Output of a DFT surrogate for real and hypothetical materials

With ML-RPBE, we obtain for the (111) surface of AgGa6 [P4/mmm] an adsorption energy of CO by RPBE of -0.11 eV.
With ML-r2SCAN, we obtain for zirconia with a Cr3Mo overlayer (remark: a learned potential made the glass; this method failed a lab check) an effective work function of 4.06 eV.
Calculations on the Ca33AgIn34O (10-1) surface [P1] with ML-r2SCAN yield a surface energy of 0.67 J/m2.
Calculations on the CrIn2TeO8 (010) surface [Cmmm] with ML-r2SCAN+rVV10 yield an ionization potential of 6.76 eV.
Calculations on the junction between β-Al0.75In0.5Ga0.75O3 and β-(InxGa1−x)2O3 (x = 0.125) grown on β-Al0.5Ga1.5O3(010) with an ML model of a dielectric-dependent hybrid with spin–orbit coupling (remark: this method failed a lab check) yield a hole barrier from the first layer into the second of 0.10 eV.
Calculations on Si migration by the vacancy mechanism in ScSiB [P-6m2] (path: the easiest) with ML-r2SCAN on a learned potential's paths yield a migration barrier of 1.08 eV.
Calculations on the (10-1) surface of Pd4CoFe [C2/m] with ML-RPBE yield an adsorption energy of H by RPBE of -0.29 eV.
Calculations on Al2GeS4 [P4/nnc] with ML-r2SCAN yield a bulk modulus of 34.4 GPa.
Calculations on a-Si17.1Sc9.4Y8.3Ti1.5O63.7 with an ML model of a learned potential yield a density of 3.40 g/cm³.
Calculations on the niobium nitride (100)–1L hafnium disulfide interface with ML-r2SCAN+rVV10 yield a unrelaxed work of separation of 1.54 J/m².
With ML-HSE06, we obtain for an O_{i} center in Li6ErB3O9 [C2/c] (remark: further charges may be stable; 4f levels left out) a transition level above valence band (+1/0) of 0.63 eV.
With ML-r2SCAN, we obtain for Mo6Hf3C8 [P-31m] a formation energy of -0.42 eV/atom.
Calculations on Ra2ZnSc(BiO3)3 [Cmc21] with ML-r2SCAN yield an estimated band gap of 2.53 eV.
With ML-r2SCAN, we obtain for Zr9HfY2 [P4/mmm] a bulk modulus of 79 GPa.
With ML-r2SCAN+rVV10, we obtain for C16H10Br2F4N2 [P-1] a hole mass of 6.0 m_e.
Calculations on an amorphous SiO2–HfO2 dielectric stack incorporating a layer of Nb–Ac–O with cation fractions of 75% Nb and 25% Ac with ML-r2SCAN (remark: a learned potential made the glass; this method failed a lab check; the HfO2 is largely crystalline) yield a threshold shift of -0.288 V.
Calculations on SnYKS4 [P2_1] with ML-HSE06 yield an electronic permittivity of 4.44.
Calculations on vacancy-mediated Si self-diffusion in ZrSi2 [P6_222] (path: the easiest) with ML-r2SCAN on a learned potential's paths yield a migration barrier of 0.32 eV.
Calculations on Cr3Rh5 [Cmmm] with ML-r2SCAN yield a plasma frequency of 4.71 eV.
With ML-r2SCAN with HSE06's shift, we obtain for a-Bi–Si–O–N (26 at.% Bi, 14 at.% Si, 46.2 at.% O and 13.8 at.% N) (remark: a learned potential made the glass; this method failed a lab check) an estimated Tauc gap of 3.09 eV.
With ML-r2SCAN, we obtain for the (130) surface of CdThTe3 [Cmcm] an ionization potential of 5.02 eV.
With ML-HSE06 with spin–orbit coupling, we obtain for the junction between InxAl1−xAs (x = 0.4375) and In0.125Al0.875As0.4375Sb0.5625 grown on InP(001) (remark: this method failed a lab check) a hole barrier from the first layer into the second of -0.45 eV.
With ML-r2SCAN with HSE06 band edges, we obtain for a Sc_{Mn} center in Sc2Mn2SiO12 [P-1] (remark: further charges may be stable) a transition level above valence band (+1/0) of 0.82 eV.
Calculations on Ga3Ta3NaO7 [C2/m] with ML-PBEsol yield a shear modulus of 63 GPa.